## Mo3Ga/BP(110)
ML-DFT-r2SCAN results
specific interfacial energy: 1.97 J m-2